These notes report only estimates from a machine-learned model of what the named methods would give, not calculations or measurements. Some random noise has been added.

For WSi2 on Si (001) with one Pt atom in an interstitial position at the interface (remark: an idealized interface), estimated DFT (r2SCAN) gives the segregation energy (minimum dopant energy over interface sites minus its energy within the semiconductor) as -2.3 eV.
With exchange and correlation described by estimated DFT (r2SCAN), the energy of segregation (dopant at the optimal interface site minus dopant in the semiconductor) for Se on a host lattice site at an interface site in the Re/Si (110) stack (remark: an idealized interface) is -1.88 eV.
For the Bi-on-Ge substitution at the Cr (bcc)/Ge (111) interface (remark: an idealized interface), the best-site segregation energy at the estimated DFT (r2SCAN) level of theory is -1.0 eV.
The table lists the estimated DFT (r2SCAN) interfacial segregation energy for Nb at an interstitial site at the a-HfO2/Si (001) interface (remark: an idealized interface; a learned potential made the glass) as 0.19 eV.
According to estimated DFT (r2SCAN), the best-site segregation energy (interface minus semiconductor interior) for the Fe interstitial at the boundary between Ge (111) and a film of Rh2Ge (Co2Si type) (remark: an idealized interface) equals -1.9 eV.
We consider a single Hf interstitial sitting between the La film and the Si (111) surface (remark: an idealized interface), for which the estimated DFT (r2SCAN) dopant segregation energy (best interface site relative to the semiconductor interior, negative if the interface is preferred) is about -2.0 eV.
As for the Sc interstitial at the interface of RhGe on Si (001) (remark: an idealized interface), the segregation energy (negative when the best interface site is more stable than a site inside the semiconductor) with estimated DFT (r2SCAN) comes out at about -3.1 eV.
Within the estimated DFT (r2SCAN) approximation, the energy of segregation (dopant at the optimal interface site minus dopant in the semiconductor) for the LaIr5/Si (111) heterointerface hosting the Ni_i defect (remark: an idealized interface) takes the value about -1.43 eV.
The interfacial dopant segregation energy that estimated DFT (r2SCAN) assigns to one In atom in place of a host Ge atom where Ru meets Ge (110) (remark: an idealized interface) is about -1.1 eV.
Based on estimated DFT (r2SCAN), the interface segregation energy (lowest-energy interface site minus semiconductor bulk site) for an interstitial Fe atom at the interface of a-Ca0.8Ge0.2O1.2 on SiGe (001) (remark: an idealized interface; a learned potential made the glass) is estimated at 0.10 eV.
Estimated DFT (r2SCAN) best-site segregation energy (interface minus semiconductor interior) for one Al atom in an interstitial position at the interface of SiGe (001) with an overlayer of Li (bcc) (remark: an idealized interface): -2.3 eV.
Density functional theory with estimated DFT (r2SCAN) puts the bulk-to-interface segregation energy for Pd at an interstitial site in the interfacial region of a-Zn0.7Zr0.3O1.3/Si (001) (remark: an idealized interface; a learned potential made the glass) at about -0.5 eV.
Modelling PtGa2 (fluorite type) on Si (111) with the H interstitial at the interface (remark: an idealized interface) with estimated DFT (r2SCAN), one finds that the interface segregation energy is -1.15 eV.
In this work, the interfacial dopant segregation energy for an interstitial H atom at the interface that Si (111) forms with Mo (remark: an idealized interface) at the estimated DFT (r2SCAN) level is -1.8 eV.
This section concerns an interstitial Fe atom in the interfacial region of Ru2Si/SiGe (110) (remark: an idealized interface), whose best-site segregation energy (interface minus semiconductor interior) in estimated DFT (r2SCAN) is -1.5 eV.
Estimated DFT (r2SCAN) best-site segregation energy for the a-La0.6Al0.4O1.5/Ge (001) heterointerface hosting C occupying one Ge site (remark: an idealized interface; a learned potential made the glass): -1.6 eV.
The estimated DFT (r2SCAN) result for the solute segregation energy (energy with the dopant at its preferred interface site less that with it in the semiconductor) of substitutional C on the Si site at the buried interface of TaNi2Ga-covered Si (110) (remark: an idealized interface) is about -0.9 eV.
According to estimated DFT (r2SCAN), the dopant segregation energy for an extra Zr atom between lattice sites at the GdSi/Si (110) interface (remark: an idealized interface) equals about -3.4 eV.
